Surrogate-model predictions

compound & method & remark & work of separation [J/m²] \\
\hline
Pm-3m Ni3Si(111) on Pnma ThSe2(101) & surrogate r2SCAN+rVV10 & this method failed a lab check: work of separation & 1.69 \\
P63/mmc Dy(0001) on Cmcm TiSi2(010) & surrogate r2SCAN+rVV10 & - & 3.48 \\
P63/mcm Sc5Si3(10-10) on Pmmn Ag3Sn(100) & surrogate r2SCAN+rVV10 & - & 2.41 \\
NiSi₂(111) grown on Mo₂N(101) & surrogate r2SCAN+rVV10 & - & 3.92 \\
Xe(110) grown on RbNdSe₂(101̄4) & surrogate r2SCAN+rVV10 & - & 0.13 \\
V₂C(110) grown on InNbO₄(110) & surrogate r2SCAN+rVV10 & this method failed a lab check: work of separation & 3.65 \\
Sr₂Sn(001) grown on Si₃Ge(210) [diamond structure (310)] & surrogate r2SCAN+rVV10 & - & 1.77 \\
Zr₂Se(100) grown on HgPo(110) & surrogate r2SCAN+rVV10 & - & 1.85 \\
La(111) coating on rock salt-structured CaO(001) & surrogate r2SCAN+rVV10 & this method failed a lab check: a work of adhesion's change between two substrates & 0.84 \\
Si(100) grown on SiSe₂(110) & surrogate r2SCAN+rVV10 & - & 0.38 \\
I4/mcm TiSb2(112) on P-31m BaSb2O6(11-20) & surrogate r2SCAN+rVV10 & this method failed a lab check: work of separation & 2.53 \\
C2/c Ta6S(10-1) on P42/nmc HfO2(001) & surrogate r2SCAN+rVV10 & this method failed a lab check: work of separation & 2.06 \\